# Predictions of a model fitted to DFT for real and hypothetical materials (not simulated directly)

With ML-r2SCAN+rVV10, we obtain for BaO (100) on a TbHg (110) substrate (remark: this method failed a lab check) a work of separation of 1.3 J/m².

Calculations on Mg₂SiO₄ (100) on a Zr₃GeO₈ (001) substrate with ML-r2SCAN+rVV10 (remark: this method failed a lab check) yield a work of separation of 1.4 J/m².

Calculations on B₄C (010) on an Al₂Ge₂O₇ (100) substrate with ML-r2SCAN+rVV10 (remark: this method failed a lab check) yield a work of separation of 2.5 J/m².

With ML-r2SCAN+rVV10, we obtain for I4/mcm Pt3Ge(112) on F-43m BAs(110) (remark: this method failed a lab check) a work of separation of 2.4 J/m².

With ML-r2SCAN+rVV10, we obtain for YI₃ (0001) on a BaTe₃ (100) substrate (remark: this method failed a lab check) a work of separation of 0.2 J/m².

With ML-r2SCAN+rVV10, we obtain for CaSe (100) on a PbTe (100) substrate (remark: this method failed a lab check) a work of separation of 0.5 J/m².

Calculations on ScN (100) on a Nb₃Si (100) substrate with ML-r2SCAN+rVV10 (remark: this method failed a lab check) yield a work of separation of 2.2 J/m².

Calculations on P63mc BeO(10-10) on Fm-3m NaCl(100) with ML-r2SCAN+rVV10 (remark: this method failed a lab check) yield a work of separation of 0.4 J/m².